{"compound": "Pt4IrGa5", "space_group": "P4/mmm", "method": "ML-r2SCAN", "interband ε2 at 0.75 eV": 31}
{"compound": "RhIrNi₂Co", "space_group": "Immm, no. 71", "method": "ML-r2SCAN", "interband ε2 at 0.75 eV": 99}
{"compound": "Al₂PtPd₂Mg", "space_group": "Pmc2₁, no. 26", "method": "ML-r2SCAN", "interband ε2 at 0.75 eV": 46}
{"compound": "Si₂ZnIn₂", "space_group": "P6₃/mmc, no. 194", "method": "ML-r2SCAN", "interband ε2 at 0.75 eV": 30}